Machine-learning estimates, not calculations

Within surrogate HSE06 hybrid DFT, interstitial vanadium paired with a Sn-for-Ga substitution in GaAs is found to have an E_bind (energy cost of separating the pair) for (Sn_Ga-vanadium_i)[0] formed from Sn_Ga[+] + vanadium_i[0] + e⁻ of 0.23 eV.
Within surrogate HSE06 hybrid DFT, a Na–In defect pair (NaAl–InAl) in theta-Al2O3 (remark: shallow levels aren't counted) is found to have a trap level Et − Ev (+/0) of 0.4 eV.